Estimates from a network trained on simulations for materials that may not exist:

Q: What does ML-PBEsol+U give for Na2Mn(CO3)(PO4) (P21/m)?
A: The ε$_{s}$ is 7.5.